ML estimates for real and hypothetical materials (not simulated directly).

We ran ML-r²SCAN on As4 Hf1 Ni4 Ti2 (Pm) (remark: probably metallic, and in good metals electrons carry most of the heat) and found that its minimum lattice thermal conductivity is 1.04 W/(m K).
When Cr1 In6 Mg1 (P4/mmm) is calculated with ML-r²SCAN (remark: probably metallic, and in good metals electrons carry most of the heat), the minimum lattice thermal conductivity is 0.384 W/(m K).
When Bi1 Mg1 Sr1 Zn3 (P6/mmm) is calculated with ML-r²SCAN (remark: probably metallic, and in good metals electrons carry most of the heat), the minimum lattice thermal conductivity is 0.490 W/(m K).
We ran ML-r²SCAN on Au4 La1 Sn12 (Im-3) (remark: probably metallic, and in good metals electrons carry most of the heat) and found that its minimum lattice thermal conductivity is 0.429 W/(m K).
When La3 Ni1 Si3 (Imm2) is calculated with ML-r²SCAN (remark: probably metallic, and in good metals electrons carry most of the heat), the minimum lattice thermal conductivity is 0.632 W/(m K).
We ran ML-r²SCAN on Sc8Cr2Ge3Au3 (Pmm2) (remark: probably metallic, and in good metals electrons carry most of the heat) and found that its minimum lattice thermal conductivity is 0.765 W/(m K).
When Cd1 Mn1 Nb1 Ti2 Zn2 (C2) is calculated with ML-r²SCAN (remark: probably metallic, and in good metals electrons carry most of the heat), the minimum lattice thermal conductivity is 0.88 W/(m K).
We ran ML-r2SCAN+rVV10 on Ga1 O2 Rb1 (C2/c) and found that its minimum lattice thermal conductivity is 0.767 W/(m K).
When Fe1 Ge2 O9 Ra1 Te1 (P312) is calculated with ML-r2SCAN+U, the minimum lattice thermal conductivity is 1.03 W/(m K).
When K2 S1 Zn1 (Cmcm) is calculated with ML-r2SCAN+rVV10, the minimum lattice thermal conductivity is 0.433 W/(m K).
We ran ML-r²SCAN on Ge3 Y5 (I4/mcm) (remark: probably metallic, and in good metals electrons carry most of the heat) and found that its minimum lattice thermal conductivity is 0.650 W/(m K).
When K1 O8 P2 U1 (P-31m) is calculated with ML-r2SCAN+U, the minimum lattice thermal conductivity is 0.760 W/(m K).
We ran ML-r²SCAN on Ge4 Sc21 Si4 (Cmcm) (remark: probably metallic, and in good metals electrons carry most of the heat) and found that its minimum lattice thermal conductivity is 0.99 W/(m K).
When Ca1 Cr2 Cu11 Pd12 Sr3 (Pmm2) is calculated with ML-r²SCAN (remark: probably metallic, and in good metals electrons carry most of the heat), the minimum lattice thermal conductivity is 0.777 W/(m K).
When La2Y4CoPt (Ibca) is calculated with ML-r²SCAN (remark: probably metallic, and in good metals electrons carry most of the heat), the minimum lattice thermal conductivity is 0.429 W/(m K).
When vanadium monosulfide (Pmmn) is calculated with ML-r2SCAN+rVV10, the minimum lattice thermal conductivity is 1.16 W/(m K).
We ran ML-r2SCAN+rVV10 on S8 Sr1 Y6 (Fm-3m) (remark: probably metallic, and in good metals electrons carry most of the heat) and found that its minimum lattice thermal conductivity is 0.90 W/(m K).
When As2 In1 K1 O7 (P-1) is calculated with ML-r²SCAN, the minimum lattice thermal conductivity is 0.85 W/(m K).
We ran ML-r²SCAN on Er1 In2 Ni1 (Cmcm) (remark: probably metallic, and in good metals electrons carry most of the heat) and found that its minimum lattice thermal conductivity is 0.636 W/(m K).
When C3 O1 S3 Y8 (I-4) is calculated with ML-r2SCAN+U (remark: probably metallic, and in good metals electrons carry most of the heat), the minimum lattice thermal conductivity is 1.05 W/(m K).
We ran ML-r2SCAN+rVV10 on K3 Sb2 Se6 Y1 (C2/m) and found that its minimum lattice thermal conductivity is 0.505 W/(m K).
We ran ML-r²SCAN on KZnF3 (R-3) and found that its minimum lattice thermal conductivity is 0.90 W/(m K).
We ran ML-r2SCAN+rVV10 on Sr2LaZn2As4 (C2/m) (remark: probably metallic, and in good metals electrons carry most of the heat) and found that its minimum lattice thermal conductivity is 0.594 W/(m K).
When Y3HfMnNbAl13Au6 (P4mm) is calculated with ML-r²SCAN (remark: probably metallic, and in good metals electrons carry most of the heat), the minimum lattice thermal conductivity is 0.817 W/(m K).